Estimates, from a fitted model

ML-estimated fundamental gap [eV]:
Er3LaS6 | 2.3
SnBi1.18Sb2.82Te7 | 0.27
Ni0.25Co0.75MnO3 | 1.4
Li0.4Na2.6Sb | 1.2
BaTiN2 | 1.6
Co0.4Mn0.6O | 2.9
strontium scandate | 5.5
ZnHON0.04Br0.96 (P212121) | 4.5
Cu2GeSSe2 | 1.1
ZnDyRbS3 | 3.3
CsCa0.97Sr0.03AsO4 | 5.4
NbFeDy4S6Te4 | 0.71
AlSe0.21Te0.79 | 1.9
LiC3 | 3.3
Ga6O7 | 3.8
Cu0.3H2S4C4Pb0.7N4 | 2.2